Machine-learning estimates, not calculations

Compound; Functional; Remark; Work of separation [J/m²]
lithium nitride (10-10)/orthorhombic cesium lead bromide (010); ML-estimated r2SCAN+rVV10; -; 0.9
ytterbium(100)/yttrium monoselenide (100); ML-estimated r2SCAN+rVV10; -; 1
P-6m2 WN(0001) on I41md NbP(001); ML-estimated r2SCAN+rVV10; -; 5.7
B13C2(0001)/discandium carbide (0001); ML-estimated r2SCAN+rVV10; -; 4.2
P4132 Nb3Al2C(110) on P41212 SiO2(100); ML-estimated r2SCAN+rVV10; this method failed a lab check: work of separation; 2.8
PdGa(100)/rhombohedral lanthanum aluminate (01-12); ML-estimated r2SCAN+rVV10; this method failed a lab check: work of separation; 1
niobium tetratelluride (100)/BaMg2Bi2(10-11); ML-estimated r2SCAN+rVV10; this method failed a lab check: work of separation; 0.5
iron platinum (001)/nickel(II) sulfide (02-21); ML-estimated r2SCAN+rVV10; -; 3.4
fcc cobalt(100)/Pt3Te4(0001); ML-estimated r2SCAN+rVV10; -; 1.8
hafnium ditelluride (0001)/LaPb3(111); ML-estimated r2SCAN+rVV10; -; 0.6
molybdenum digermanide (101)/tetragonal molybdenum dioxide (001); ML-estimated r2SCAN+rVV10; -; 2.1
cesium bromide (110)/potassium aurate (010); ML-estimated r2SCAN+rVV10; -; 0.3